B-terminated aluminium diboride-type hafnium diboride (0001)/indium(101) interface
functional: ML-r²SCAN+rVV10
remark: this method failed a lab check
ideal work of separation (W_sep): 2.44 J/m2

silica(110) (rutile type)/silver(001) interface
functional: ML-r²SCAN+rVV10
remark: this method failed a lab check
ideal work of separation (W_sep): 0.76 J/m2

zirconia(001) (baddeleyite type)/titanium(0001) interface
functional: ML-r²SCAN+rVV10
remark: this method failed a lab check
ideal work of separation (W_sep): 3.09 J/m2

Si-terminated A15-type trimolybdenum silicide (110)/cobalt(0001) interface
functional: ML-r²SCAN+rVV10
remark: this method failed a lab check
ideal work of separation (W_sep): 3.87 J/m2

rhenium diboride-type rhenium diboride (10−10)/copper(001) interface
functional: ML-r²SCAN+rVV10
remark: this method failed a lab check
ideal work of separation (W_sep): 3.96 J/m2

Ti-terminated 211 MAX-type Ti2SC(0001)/cobalt(0001) interface
functional: ML-r²SCAN+rVV10
remark: this method failed a lab check
ideal work of separation (W_sep): 4.74 J/m2

ζ-Fe2N-type dimolybdenum carbide (111)/tin(100) interface
functional: ML-r²SCAN+rVV10
remark: this method failed a lab check
ideal work of separation (W_sep): 2.53 J/m2

Ni(111) on TiSi-ended Ti5Si3(0001) (Mn5Si3 structure)
functional: ML-r²SCAN+rVV10
remark: this method failed a lab check
ideal work of separation (W_sep): 4.25 J/m2

matlockite-type lanthanum oxybromide (001)/silver(111) interface
functional: ML-r²SCAN+rVV10
remark: this method failed a lab check
ideal work of separation (W_sep): 0.36 J/m2

Cu(001) on Mo-ended Mo2B(001) (CuAl2 structure)
functional: ML-r²SCAN+rVV10
remark: this method failed a lab check
ideal work of separation (W_sep): 4.14 J/m2

N-terminated antiperovskite-type Ti3AlN(001)/Pt3Sn(111) interface
functional: ML-r²SCAN+rVV10
remark: this method failed a lab check
ideal work of separation (W_sep): 3.32 J/m2

hafnium oxide (−111) (baddeleyite type)/Cu3Au(111) interface
functional: ML-r²SCAN+rVV10
remark: this method failed a lab check
ideal work of separation (W_sep): 0.94 J/m2

rhombohedral oxyfluoride-type yttrium oxyfluoride (0001)/iridium(111) interface
functional: ML-r²SCAN+rVV10
remark: this method failed a lab check
ideal work of separation (W_sep): 0.53 J/m2

Fe2P-type palladium silicide (11−21)/titanium nitride (001) interface
functional: ML-r²SCAN+rVV10
remark: this method failed a lab check
ideal work of separation (W_sep): 1.80 J/m2

orthorhombic perovskite-type lanthanum scandate (100)/lead(111) interface
functional: ML-r²SCAN+rVV10
remark: this method failed a lab check
ideal work of separation (W_sep): 0.59 J/m2

CuPd(110) on Zr-ended CaZrO3(010) (orthorhombic perovskite structure)
functional: ML-r²SCAN+rVV10
remark: this method failed a lab check
ideal work of separation (W_sep): 1.42 J/m2

Ag(111) on Ru-ended RuSi(111) (caesium chloride structure)
functional: ML-r²SCAN+rVV10
remark: this method failed a lab check
ideal work of separation (W_sep): 2.34 J/m2

La-terminated X1 oxyorthosilicate-type lanthanum oxyorthosilicate (010)/bismuth(0001) interface
functional: ML-r²SCAN+rVV10
remark: this method failed a lab check
ideal work of separation (W_sep): 0.37 J/m2

orthorhombic perovskite-type lanthanum indate (100)/CuAu(101) interface
functional: ML-r²SCAN+rVV10
remark: this method failed a lab check
ideal work of separation (W_sep): 1.22 J/m2

B-type pentoxide-type tantalum pentoxide (100)/rhodium(111) interface
functional: ML-r²SCAN+rVV10
remark: this method failed a lab check
ideal work of separation (W_sep): 1.27 J/m2

FeB-type titanium monoboride (101)/tin(100) interface
functional: ML-r²SCAN+rVV10
remark: this method failed a lab check
ideal work of separation (W_sep): 2.28 J/m2

WSi-terminated W5Si3-type pentatungsten trisilicide (110)/tungsten(110) interface
functional: ML-r²SCAN+rVV10
remark: this method failed a lab check
ideal work of separation (W_sep): 5.30 J/m2

Ni(001) on Al2SiO5(101) (andalusite structure)
functional: ML-r²SCAN+rVV10
remark: this method failed a lab check
ideal work of separation (W_sep): 1.14 J/m2

rock salt-type vanadium carbide (110)/Cu3Au(111) interface
functional: ML-r²SCAN+rVV10
remark: this method failed a lab check
ideal work of separation (W_sep): 3.28 J/m2